Surrogate-model predictions (not simulated directly):

ML-DFT (r2SCAN) gives Ba2Mg3 in Fdd2 a formation energy of 0.0 eV/atom.
ML-r2SCAN+U gives Ca6VNi(SrO3)6 in P-1 a formation energy of -2.8 eV/atom.
ML-r2SCAN+rVV10 gives Ti$_9$Y$_4$Li$_6$NaSi$_{14}$N$_{36}$ in No. 38 a formation energy of -1.5 eV/atom.
ML-DFT (r2SCAN) gives CuNiLaSi$_2$ in No. 119 a formation energy of -0.7 eV/atom.
ML-DFT (r2SCAN) predicts that Be$_4$ScC$_2$N in No. 160 has a formation energy of -0.7 eV/atom.
ML-DFT (r2SCAN) predicts that Au$_2$Pt in No. 164 has a formation energy of 0.0 eV/atom.
ML-r2SCAN+rVV10 predicts that CCPS in No. 5 has a formation energy of -0.5 eV/atom.
ML-DFT (r2SCAN) predicts that Mg3Pt2Al in Pnma has a formation energy of -0.8 eV/atom.